Estimates, from a fitted model

For each compound: ML-estimated volume per atom [Å³]; ML-estimated thermal conductivity λ [W/(cm K)]; ML-estimated energy of formation [eV/atom]
AuBiF6 15.3 0.0095 -1.65
NaAsH₆C₂Se₂ 15.0 0.0141 -0.14
YScB18 8.4 0.62 -0.35
F6 Fe1 Si1 [P1̄] 11.8 0.0258 -3.07
Au3 O5 13.0 0.125 -0.01
B5 Cl2 H5 Li2 N1 O1 [P2₁/c] 11.7 0.0188 -0.89
Cs1 La1 Mg1 Te3 40 0.0075 -1.46
Pr3TaTe3O4 21 0.0138 -2.65
SnH₈C₄S₂Cl₂ 13.8 0.0146 -0.18
LiBa2Ca3O6 15.7 0.0232 -2.97
Lu₀.₃Yb₀.₇Pd₂Sn 18.1 0.125 -0.90
Re3 S6 Tl2 22 0.0222 -0.51
Cs₀.₄₃K₁.₅₇SnZn₃F₁₂ 14.4 0.0185 -2.81
In2S5 [Cmcm] 23 0.0138 -0.50
K₀.₈₅Cs₀.₁₅BC₃F₅ 14.5 0.0150 -1.83
Ag₁.₈Cu₀.₂SnTe₃ 31 0.00466 -0.16
Cl4 Rb1 Tl1 32 0.0070 -1.33
Co1 F1 O1 10.5 0.096 -1.60
Ag3SeI 24 0.00258 -0.19
Cs1 F1 H3 O4 Sb1 13.6 0.0113 -1.60
LuZnGd5O10 14.6 0.0261 -3.58
CsErGeS4 27 0.0105 -1.49
Cs3 Mg5 O24 P7 14.7 0.0176 -2.81
Ce1 Cu1 O6 Sr1 Ta1 12.8 0.0232 -2.98
S₀.₇₅Ta₅Te₃.₂₅ 22 0.0201 -0.45